Output of a DFT surrogate for real and hypothetical materials (not simulated directly):

gadolinium contact on diamond(001)
functional: ML-r²SCAN with HSE06 band edges
remark: this method failed a lab check; 4f levels left out
n-SBH: 4.28 eV

tungsten diphosphide contact on zinc telluride (001)
functional: ML-r²SCAN with HSE06 band edges
remark: this method failed a lab check
n-SBH: 1.33 eV